Estimates, from a fitted model

# ML-estimated highest phonon frequency [cm⁻¹]; ML-estimated total thermal conductivity [W/(m K)]; ML-estimated melting temperature [K]; ML-estimated Debye temperature [K]; ML-estimated volume per atom [Å³]
Eu1 K1 O12 V4 | 1002, 2.5, 1334, 360, 14.6
O4 P1 Pt1 | 1097, 11, 1095, 330, 12.2
Ca2 Cl1 H3 | 1075, 4.1, 1201, 480, 14.5
K6Re3Si2Ni2F30 | 772, 1.1, 790, 290, 14.2
Fe1 Mg1 O7 Te1 Yb1 | 761, 4.3, 1715, 480, 11.3
Ge1 Ho1 Ni1 | 244, 14, 1757, 310, 17.4
Co3 Cu1 I3 O13 | 836, 1.7, 972, 300, 13.4
Ba1 Hg3 O9 Sr2 W1 | 791, 0.9, 1351, 240, 16.0
AlAs0.976Bi0.024 | 375, 35, 1810, 380, 23
Cs3 I9 La2 | 133, 0.42, 953, 110, 47
Cr2 O10 S1 Te2 | 1055, 2.4, 1277, 390, 13.2
Ca2Fe0.05Cu0.95O3 (Immm) | 663, 3.8, 2056, 520, 12.6
Al4 O9 Sb2 (Pbam) | 936, 5.6, 1568, 530, 11.9
Dy1 Pd2 Si2 | 434, 33, 1872, 330, 16.7
Ag1 C4 Li1 N4 | 2241, 1.7, 456, 170, 17.7
C1 Cl6 S1 Sb4 | 789, 0.78, 449, 160, 27
Ag0.65Bi0.45I1.9Br0.1 (R-3m) | 152, 0.23, 663, 110, 37
As3 Be3 K5 N2 O18 | 1286, 1.6, 930, 360, 14.4
Cd6 Hg1 Na4 P6 | 276, 1.6, 1037, 250, 22
C2 W1 Zr2 | 625, 23, 2969, 500, 13.6
BaO3Rh0.6Te0.4 | 722, 2.1, 1782, 330, 14.1
Al2 Ni1 S4 | 517, 4.5, 1466, 350, 18.4
B2 O8 Pt2 Sr1 (Pnma) | 1132, 4.9, 1462, 360, 11.9
Li1 Sb1 | 280, 6.8, 800, 220, 22